These notes report only estimates from a machine-learned model of what the named methods would give, not calculations or measurements. Some random noise has been added.

The table lists the surrogate r2SCAN meta-GGA work of separation for RuAl(110) bonded to Sr-terminated SrHfO3(101) (orthorhombic perovskite type) with phosphorus at 0.90 monolayer coverage in between (remark: not checked against measurements) as about 0.5 J/m2.
Based on surrogate r2SCAN meta-GGA, the work of separation (relaxed, with the impurity staying on whichever surface gives the lower energy) for Cr(110) on TiO2(100) (rutile structure) with silicon impurities at 1.1e15 cm⁻² between them (remark: not checked against measurements) is estimated at 1.4 J/m2.
Estimated separation energy per unit area (after relaxation, impurity kept on the side that minimizes the energy) for the interface between Cu(111) and B-terminated MgB2(10-14) (aluminium diboride type) containing 4.9 chromium atoms per square nanometre (remark: this method has passed no lab check, and failed one on pairs that react) (surrogate r²SCAN+rVV10): about 2.5 J/m2.
In this work, the relaxed work of adhesion for a film of Os(0001) on RuSi(110) (caesium chloride type) with an amount of boron equivalent to 1/3 ML at the interface (remark: this method has passed no lab check, and failed one on pairs that react) at the surrogate r²SCAN+rVV10 level is 4.2 J/m2.
Note that the surrogate r²SCAN+rVV10 work of separation (relaxed separated slabs minus the joined interface, per unit area, with the impurity on its preferred side) for Pd(001) deposited over 0.78 ML of nitrogen on TiN(001) (rock salt type) (remark: this method has passed no lab check, and failed one on pairs that react) is 0.3 J/m2.
The surrogate r2SCAN meta-GGA data give the work of adhesion (energy per area to part the interface into relaxed surfaces, leaving the impurity where the energy is lower) for an interface holding 1/3 ML of zirconium between Ni(001) and PtCoO2(01-12) (delafossite type) (remark: not checked against measurements) as 2.99 J/m2.
For a system consisting of Bi2O3(-101) (bismite type) covered first with carbon at a dose of 8.3e14 cm^-2 and then with Ni(111) (remark: not checked against measurements), the surrogate r2SCAN meta-GGA relaxed separation work is 0.8 J/m2.
According to surrogate r2SCAN meta-GGA, the impurity-modified work of separation for the interface between Sr(111) and N-terminated Ta2N(-12-11) (ε-Fe2N type) containing 1.1e15 atoms/cm² of nitrogen (remark: not checked against measurements) equals 2.1 J/m2.
Entry for the Bi(0001)/Mo2C(111) (ζ-Fe2N type) interface after the addition of nitrogen at a dose of 5.4e14 cm^-2 (remark: not checked against measurements): surrogate r2SCAN meta-GGA interfacial work of separation (both surfaces relaxed, impurity retained by the one that binds it more strongly) = 0.41 J/m2.
Entry for the Ir(111)-on-CaWO4(001) (scheelite type) interface carrying 6.1 atoms of magnesium per square nanometre (remark: not checked against measurements): surrogate r2SCAN meta-GGA relaxed work of separation (cost per unit area of detaching the film, with the impurity on the more favourable face) = 0.9 J/m2.
With the surrogate r²SCAN+rVV10 functional, the work of separation (relaxed separated slabs minus the joined interface, per unit area, with the impurity on its preferred side) for a film of Bi(0001) on Ga2O3(100) (β-gallia structure) with 1.4e15 atoms/cm² of chlorine at the interface (remark: this method failed a lab check: a work of adhesion's change between two substrates) works out to 0.3 J/m2.
Surrogate r²SCAN+rVV10 predicts the relaxed adhesion energy (work per area to split the interface, minimized over which surface keeps the impurity) for the interface between Sb(0001) and B-terminated ScB2(11-21) (aluminium diboride type) containing a sheet density of 1.1e15 nitrogen atoms per cm² (remark: this method has passed no lab check, and failed one on pairs that react) to be 0.5 J/m2.
The surrogate r²SCAN+rVV10 prediction for the relaxed work of separation (cost per unit area of detaching the film, with the impurity on the more favourable face) of a layer of Ti(0001) on a substrate of NbO(110) (niobium monoxide type) with 8.7e14 atoms/cm² of sulfur sandwiched between them (remark: this method has passed no lab check, and failed one on pairs that react) is about 2.39 J/m2.
Question: For LaScO3(100) (orthorhombic perovskite type) covered first with 3.3 sulfur atoms per square nanometre and then with Mo(110) (remark: this method failed a lab check: a work of adhesion's change between two substrates), what is the work of separation (relaxed separated slabs minus the joined interface, per unit area, with the impurity on its preferred side) in surrogate r²SCAN+rVV10? Answer: 1.1 J/m2.
The interfacial work of separation (both surfaces relaxed, impurity retained by the one that binds it more strongly) obtained with surrogate r²SCAN+rVV10 for a layer of Sn(100) on a substrate of GaN(10-10) (wurtzite type) with an amount of sulfur equivalent to 0.42 ML sandwiched between them (remark: this method failed its lab check) is 1.2 J/m2.
Surrogate r2SCAN meta-GGA puts the work of separation for an overlayer of Nb(110) on GaN(10-10) (wurtzite type) with 2.3e14 atoms/cm² of chlorine at the buried interface (remark: not checked against measurements) at 1.06 J/m2.
The surrogate r2SCAN meta-GGA value of the relaxed interfacial work of separation for the Ni(001)/HfO2(001) (baddeleyite structure) interface with a sheet density of 1.1e15 chlorine atoms per cm² (remark: not checked against measurements) is 0.4 J/m2.
